The following values are all machine-learning estimates of the named functional's results, rather than calculations or measurements. Some random noise has been added.

With exchange and correlation described by ML-predicted r2SCAN, the interfacial segregation energy for the Nb/Si (110) heterointerface hosting interstitial zinc (remark: an idealized interface) is about -1.9 eV.
Using ML-predicted r2SCAN, we find that the interfacial dopant segregation energy for phosphorus on a host lattice site where ScRh₃ meets Si (110) (remark: an idealized interface) is -1.2 eV.
The interfacial segregation energy that ML-predicted r2SCAN assigns to an extra boron atom between lattice sites where Hf₅Ga₃ (relaxed from COD 1523286) meets Si (001) (remark: an idealized interface) is -3.1 eV.
With the ML-predicted HSE06 functional, the E_b for neutral defects (positive means attraction) for a Zr–Ru defect pair (Zr_i–Ru_i) in zinc-blende aluminium arsenide (F-43m) works out to 2.37 eV.
Note on Al (111) bonded to Nb-terminated NbB₂ (0001) with 13.7 atoms of sulfur per square nanometre in between (remark: not checked against measurements): relaxed work of adhesion with ML-predicted r2SCAN is 1.4 J/m2.
For a barium–hydrogen defect pair (Ba$_{Si}$–H$_{C}$) in zinc blende SiC, we find the ML-predicted HSE06 complex binding energy for neutral defects (positive if bound) to be 3.55 eV.
The table lists the ML-predicted HSE06 pair binding energy (neutral pair from neutral constituents, > 0 is attractive) for a Cu–Li defect pair (Cu_Ca–Li_i) in fluorite CaF2 as about 7.1 eV.
The predicted energy of segregation (dopant at the optimal interface site minus dopant in the semiconductor) for interstitial zirconium sitting between the amorphous La₀.₆Al₀.₄O₁.₅ film and the Ge (001) surface (remark: an idealized interface; a learned potential made the glass), using ML-predicted r2SCAN, is -6.9 eV.
The ML-predicted r2SCAN+rVV10 result for the relaxed work of adhesion of In (101) on Sr-terminated SrVO₃ (001) with sulfur impurities at 1.2e15 cm⁻² between them (remark: this method has passed no lab check, and failed one on pairs that react) is 1.08 J/m2.
For the best-site segregation energy of an extra tantalum atom between lattice sites placed at the Ca₂In (relaxed from COD 7222694)-on-Ge (110) interface (remark: an idealized interface), ML-predicted r2SCAN yields about -1.6 eV.
System: the platinum-tellurium pair (Pt(Ti)–Te(O)) in rutile (titanium dioxide); functional: ML-predicted HSE06; association energy (neutral defects, positive means attraction): 2.4 eV.
